# Learned estimates of DFT results for real and hypothetical materials (not first-principles results)

At the ML-r²SCAN+rVV10 level, the Bi2Se3O10 (11-1) [C2/c]/ZrOS (110) [P213] interface (remark: this method failed a lab check) shows a W_sep of 0.86 J/m^2.